{"compound": "palladium nickel fluoride PdNiF6", "space_group": "R-3", "system": "(01-12)-oriented surface, from the bulk band edges", "method": "ML-DFT-r2SCAN", "valence band maximum below the vacuum level [eV]": 9.4}
{"compound": "Cu2CdB2O6", "space_group": "P21/c", "method": "ML-DFT-r2SCAN", "modulus of rigidity (G) [GPa]": 38}
{"compound": "amorphous Si78Al12Ca10 oxide", "method": "ML-r²SCAN+rVV10", "remark": "a learned potential made the glass", "gravimetric density [g/cm³]": 2.4}
{"compound": "intermetallic Zr4Rh (1 1 0) surface", "space_group": "I-43m", "method": "ML-DFT-r2SCAN", "vacuum work function [eV]": 3.6}